Surrogate-model predictions

compound	symmetry	system	method	remark	result
LiSH	P2₁/m	(001) facet	ML-r2SCAN	-	ionization potential 5.57 eV
hexagonal WC (101̄1) on a rhombohedral NaTmS₂ (0001) substrate	-	-	ML-r2SCAN+rVV10 with HSE06 band edges	this method failed a lab check; 4f levels left out	electron barrier 1.03 eV
amorphous Si80Mg15Sr5 oxynitride with 10% N	-	-	ML-r2SCAN	a learned potential made the glass	formation energy -2.72 eV/atom
melt-quenched amorphous GeSiAsS (atomic ratio Ge:Si:As:S = 7:8:17:68)	-	-	an ML model of a learned potential	-	density 2.35 g/cm³
MoSe₂	P6₃/mmc	Sr incorporated on the Mo sublattice (Sr_Mo)	ML-r2SCAN+rVV10 with HSE06 band edges	further charges may be stable	transition level above valence band (0/-1) 0.38 eV
TiSi₂ (021) (Cmcm)/hexagonal MoC (101̄0)	-	-	ML-r2SCAN+rVV10	this method failed a lab check	work of separation 3.70 J/m²
RbPtHCl₆	C2	-	ML-HSE06	-	predicted band gap 3.24 eV
crystalline Hf₃VC₄ gate on a-ZrO₂, interfacial oxygen 2 nm⁻²	-	-	ML-r2SCAN	a learned potential made the glass; this method failed a lab check	effective work function 3.62 eV
Cu2CdIn2S5	Cm	at 300 K	ML-r2SCAN	-	isotopically pure lattice thermal conductivity 5.9 W/(m K)
BiCuNa₂	F4̄3m	-	ML-r2SCAN	-	mean electron mass 0.153 electron masses
OsRu₈	P4mm	-	ML-r2SCAN	-	resistivity at 300 K 9.4 μΩ cm
V₃Pt/α-Ga₂O₃ (0001) metal-semiconductor junction	-	-	ML-r2SCAN	-	interface energy -0.39 J/m²
La6InGaIrRh	P3m1	-	ML-r2SCAN	-	plasma frequency 1.97 eV
Ba2Ge	Pnma	at 300 K	ML-r2SCAN	-	isotopically pure lattice thermal conductivity 0.79 W/(m K)
PtAg₆F₁₂	R3̄	-	ML-r2SCAN	-	predicted band gap 0.00 eV
MoCrTlF₆	C2/c	-	ML-r2SCAN+U and HSE06	-	static permittivity 7.5